Please note that all values here are machine-learned estimates of the indicated method's results, not actual calculations or measurements. Some random noise has been added.

In ML-predicted r2SCAN, the interfacial segregation energy (energy at the preferred interface site, taking the semiconductor interior as zero) associated with the W interstitial sitting between the TaSi2 film and the SiGe(110) surface (remark: an idealized interface) is about -3.2 eV.
Q: What is the ML-predicted r2SCAN solute segregation energy (energy with the dopant at its preferred interface site less that with it in the semiconductor) for C substituting for Si at an interface site in the Nb5Si3/SiGe(001) stack (remark: an idealized interface)? A: -1.8 eV.
The predicted solute segregation energy (energy with the dopant at its preferred interface site less that with it in the semiconductor) for substitutional N sitting between the amorphous Al0.6Si0.4O1.7 film and the Si(001) surface (remark: an idealized interface; a learned potential made the glass), using ML-predicted r2SCAN, is -1.81 eV.
Q: What is the ML-predicted r2SCAN minimum segregation energy (interface minus semiconductor interior, at the most favourable site) for a single F interstitial at the plane of contact between Sn (white tin) and Si(110) (remark: an idealized interface)? A: about -1.6 eV.
Next is substitutional Ga at the V2C (relaxed from COD 1533881)/Si(001) interface (remark: an idealized interface), where ML-predicted r2SCAN puts the segregation energy (energy change on moving the dopant from inside the semiconductor to its most stable interface site) at about -1.0 eV.
Evaluating the segregation energy (final minus initial energy as the dopant leaves the semiconductor interior for the best interface site) for the amorphous Al0.6Si0.4O1.7/Si(001) interface with a single B interstitial (remark: an idealized interface; a learned potential made the glass) with ML-predicted r2SCAN gives -2.5 eV.
In the ML-predicted r2SCAN description of a single Sc interstitial at the junction of amorphous TiZrO4 and Ge(001) (remark: an idealized interface; a learned potential made the glass), the interface segregation energy (lowest-energy interface site minus semiconductor bulk site) is -4.32 eV.
Question: For an extra vanadium atom between lattice sites at the ScRh3/Si(110) interface (remark: an idealized interface), what is the segregation energy (dopant energy at the best interface site minus that inside the semiconductor) in ML-predicted r2SCAN? Answer: -2.4 eV.
For a substitutional As atom at the PtZn/Si(001) interface (remark: an idealized interface), the bulk-to-interface transfer energy (dopant energy at the best interface site minus that in the semiconductor) at the ML-predicted r2SCAN level of theory is -0.64 eV.
According to ML-predicted r2SCAN, the dopant segregation energy (best interface site relative to the semiconductor interior, negative if the interface is preferred) for substitutional N at the buried interface of Sb-covered Si(110) (remark: an idealized interface) equals -1.57 eV.
For a single Fe interstitial at an interface site in the Rh2Si (Co2Si type)/Si(111) stack (remark: an idealized interface), we find the ML-predicted r2SCAN segregation energy per dopant atom to be -2.4 eV.
Modelling an interstitial N atom at the interface that Si(001) forms with amorphous Ho2Si2O7 (remark: an idealized interface; a learned potential made the glass) with ML-predicted r2SCAN, one finds that the minimum segregation energy (interface minus semiconductor interior, at the most favourable site) is -0.1 eV.
This section concerns Sn at a site normally held by Ge at an interface site in the amorphous Al2Si2O7/Ge(001) stack (remark: an idealized interface; a learned potential made the glass), whose interfacial segregation energy in ML-predicted r2SCAN is about -0.10 eV.
Method: ML-predicted r2SCAN; property: segregation energy (negative when the best interface site is more stable than a site inside the semiconductor); structure: one Ru atom in an interstitial position at the buried interface of ZrGe2 (C49)-covered Ge(111) (remark: an idealized interface); value: -3.59 eV.
Modelling the Cr_i defect at the interface of Si(001) with an overlayer of YZn (remark: an idealized interface) with ML-predicted r2SCAN, one finds that the interface segregation energy (referenced to the dopant inside the semiconductor, negative if the best interface site attracts it) is -2.1 eV.
Evaluating the interfacial dopant segregation energy for interstitial Au at the interface of amorphous In0.8Nb0.2O1.7 on Si(001) (remark: an idealized interface; a learned potential made the glass) with ML-predicted r2SCAN gives -2.3 eV.
For the segregation energy of one Bi atom in place of a host Si atom at the boundary between SiGe(001) and a film of Rh (remark: an idealized interface), ML-predicted r2SCAN yields about -1.52 eV.
The bulk-to-interface segregation energy for one S atom in place of a host Si atom in the interfacial region of PtZn/Si(001) (remark: an idealized interface), according to ML-predicted r2SCAN, is -2.49 eV.
